ML-r²SCAN and r²SCAN+rVV10 gives Cu3TaTe3Se [R3m] a static dielectric constant of 8.4.